These calculated values have been blurred a little, so none is exact

At the approximate hybrid DFT (HSE06) level, a vacancy–P defect pair (Vac_N–P_N) in wurtzite GaN shows a binding energy ((P_N–Vac_N)^{3+} from P_N^{0} + Vac_N^{3+}, positive = bound) of 0.16 eV.
At the approximate hybrid DFT (HSE06) level, a Na–Pt defect pair (Na_i–Pt_Si) in diamond cubic Si shows a binding energy (Fermi level in the middle of the gap, positive = bound) of 0.18 eV.
According to approximate hybrid DFT (HSE06), a vacancy–Cl defect pair (Vac_C–Cl_C) in 4H-SiC [P63mc] (remark: Cl_C–v_C(+1) has rearranged away from the named sites) has a binding energy ((Cl_C–Vac_C)^{+} from Cl_C^{+} + Vac_C^{0}, positive = bound) of 3.45 eV.
At the approximate hybrid DFT (HSE06) level, a Si–Al defect pair (Si_Zr–Al_Zr) in m-ZrO2 (remark: the host may rearrange around Al_Zr–Si_Zr(+2); the host may rearrange around Al_Zr(+1)) shows a binding energy ((Al_Zr–Si_Zr)^{2+} from Al_Zr^{+} + Si_Zr^{+}, positive = bound) of 1.03 eV.
According to approximate hybrid DFT (HSE06), C on O's site next to interstitial F in α-quartz SiO2 [P3221] (remark: C_O–F_i can rearrange into a lower defect; F_i can rearrange into a lower defect) has a binding energy ((C_O–F_i)^{0} from C_O^{0} + F_i^{0}, positive = bound) of 4.44 eV.